Neural-network predictions (not simulated directly):

formula & method & remark & unrelaxed work of adhesion [J m⁻²] \\
\hline
Sr3Ir on amorphous Al2O3 & ML-r2SCAN & a learned potential made the glass & 2.2 \\
TiRh on amorphous HfO2 & ML-r2SCAN & a learned potential made the glass & 3.1 \\
largely disordered AgOs on amorphous HfSiO4 & ML-r2SCAN & a learned potential made the glass & 0.6 \\
Au3Pt on amorphous Al2O3 with 2 O/nm² between them & ML-r2SCAN & a learned potential made the glass & 1.5 \\